# Properties predicted by machine learning for materials that may not exist (not calculations)

GaGeAsSe (space group P3m1)
functional: ML-r2SCAN+rVV10
highest phonon frequency ω_max: 309 cm⁻¹

Ba₄TiRu₃O₁₂ (space group Cc)
functional: ML-r2SCAN
highest phonon frequency ω_max: 761 cm⁻¹

TlPb₃S₅ (space group C2/m)
functional: ML-r2SCAN
highest phonon frequency ω_max: 294 cm⁻¹

In2Te2S (space group I41md)
functional: ML-r2SCAN+rVV10
highest phonon frequency ω_max: 356 cm⁻¹

TeSc₂S₆ (space group P-1)
functional: ML-r2SCAN+rVV10
highest phonon frequency ω_max: 433 cm⁻¹

NaSr₃LiCa₃Nb₂O₁₂ (space group R-3c)
functional: ML-r2SCAN
highest phonon frequency ω_max: 794 cm⁻¹

WSn (space group Cmcm)
functional: ML-r2SCAN
highest phonon frequency ω_max: 226 cm⁻¹

BaCoSn₂F₈ (space group P2/c)
functional: ML-r2SCAN+U
highest phonon frequency ω_max: 495 cm⁻¹

BaSr3Fe8Se12 (space group Pmmn)
functional: ML-r2SCAN+rVV10
highest phonon frequency ω_max: 289 cm⁻¹

C₄H₁₀N₈O₆ (space group P2₁/c)
functional: ML-r2SCAN+rVV10
highest phonon frequency ω_max: 3529 cm⁻¹

VOF₃ (space group P2₁/c)
functional: ML-r2SCAN+U
highest phonon frequency ω_max: 1099 cm⁻¹

Mn₂FeRhO₄ (space group P6₃)
functional: ML-r2SCAN+U
highest phonon frequency ω_max: 633 cm⁻¹